ML-r2SCAN, from the Fermi surface gives MnB3 [P6/mmm] a mean plasma frequency of 2.94 eV.

ML-r²SCAN gives Ir₃LiO₆ [No. 58] a plasma frequency of 2.35 eV.